Q: What does ML-r2SCAN+rVV10 give for tetragonal Ag2MgGeTe4 (space group No. 121)?
A: The gap to the next-higher conduction band is 1.7 eV.

Q: What does ML-r2SCAN+SOC give for cubic Rb2LiYF6 (space group No. 225)?
A: The spin-splitting coefficient α for conduction electrons is 0.000 eV Å.

Task: estimate the ML-DFT (r2SCAN) result for monoclinic Ti5In2 (space group No. 12).
Answer: atomisation energy per atom 4.2 eV atom⁻¹

Q: What does ML-r2SCAN+U shifted to the HSE06 gap give for rhombohedral Ca2SnZrO6 (space group No. 148)?
A: The index of refraction at 589 nm for light polarized perpendicular to the c-axis is 2.0.